These calculated values have been blurred a little, so none is exact.

At the approximate r²SCAN+rVV10 with HSE06 band edges level, the barrier height for electrons going from MnTiO3 to RuAl2 for Fddd RuAl2(111) on R-3 MnTiO3(0001) is about -0.07 eV.
In this work, the barrier height for electrons going from InAs to Y2O3 for the Y2O3 (110) (Ia-3)/InAs (110) (F-43m) interface at the approximate r²SCAN+rVV10 with HSE06 band edges level is about 2.8 eV.
The predicted barrier height for electrons going from InSe to In6S7 for the In6S7 (101) (P21/m)/InSe (0001) (P-6m2) interface, using approximate r²SCAN+rVV10 with HSE06 band edges, is about 0.93 eV.
Here the barrier height for electrons going from AlP to ZnGeN2 for the ZnGeN2 (010) (Pna21)/AlP (110) (F-43m) interface is given by approximate r²SCAN+rVV10 with HSE06 band edges as about -0.3 eV.
For the barrier height for electrons going from GaP to Y2O3 for the Y2O3 (110) (Ia-3)/GaP (110) (F-43m) interface, the approximate r²SCAN+rVV10 with HSE06 band edges value is about 0.97 eV.
The approximate r²SCAN+rVV10 with HSE06 band edges data give the barrier height for electrons going from ZnGeAs2 to Cu2SiSe3 for the Cu2SiSe3 (010) (Cc)/ZnGeAs2 (110) (I-42d) interface as about 0.3 eV.
We consider the SiC (110) (F-43m)/TbNiSb (110) (F-43m) interface (remark: 4f levels left out), for which the approximate r²SCAN+rVV10 with HSE06 band edges barrier height for electrons going from TbNiSb to SiC is 0.1 eV.
The predicted barrier height for electrons going from SrCuAs to Ag4SiO4 for the Ag4SiO4 (101) (P42/n)/SrCuAs (11-20) (P63/mmc) interface, using approximate r²SCAN+rVV10 with HSE06 band edges, is about -0.40 eV.
When the BaSrTi2O6 (110) (I4mm) [perovskite (100)]/Ge (100) (Fd-3m) interface is treated with approximate r²SCAN+rVV10 with HSE06 band edges, the barrier height for electrons going from Ge to BaSrTi2O6 is -0.28 eV.
